Neural-network predictions for real and hypothetical materials:

We ran ML-DFT (r2SCAN) on CeGa₂Al₂ in I4/mmm and found that its shear modulus is 34.9 GPa.